Estimates for ideal, clean interfaces

estimated r²SCAN+rVV10 run on Fm-3m HfC(100) on P-3m1 CaMg2Sb2(0001) (remark: this method failed a lab check: work of separation) finished: work of separation W_sep = 0.92 J/m²
estimated r²SCAN+rVV10 run on hexagonal La₁₀Si₈O₃(10-10)/hexagonal MoP(10-10) finished: work of separation W_sep = 2.32 J/m²
estimated r²SCAN+rVV10 run on hexagonal SrAg₅(0001)/hexagonal Zr(10-11) finished: work of separation W_sep = 2.65 J/m²
estimated r²SCAN+rVV10 run on hexagonal ThNi₂(10-10)/tetragonal CaCrO₄(100) (remark: this method failed a lab check: work of separation) finished: work of separation W_sep = 2.66 J/m²
estimated r²SCAN+rVV10 run on cubic AuZn(110)/cubic Sc₃InN(110) finished: work of separation W_sep = 2.54 J/m²
estimated r²SCAN+rVV10 run on Pm-3m TmTl(110) on Pm-3m Ba3SnO(100) finished: work of separation W_sep = 1.38 J/m²
estimated r²SCAN+rVV10 run on Ba(110) on Ti-ended Ti2AlC(0001) (211 MAX structure) (remark: this method has passed no lab check, and failed one on pairs that react) finished: work of separation W_sep = 1.8 J/m²
estimated r²SCAN+rVV10 run on rhombohedral PdCoO₂(0001)/cubic HfRu(111) finished: work of separation W_sep = 4.89 J/m²